Learned estimates of DFT results

compound; symmetry; functional; average electron effective mass [mₑ]
MnZnCr2F14; #2; ML-r2SCAN+U+rVV10; 12.0